Formula	Space group	Case	Functional	Remark	(+1/0) donor level above the valence band [eV]
Cd$_2$SiS$_4$	Pnma	promethium substitutional on cadmium	ML-r²SCAN with HSE06 band edges	further charges may be stable; 4f levels left out	2.9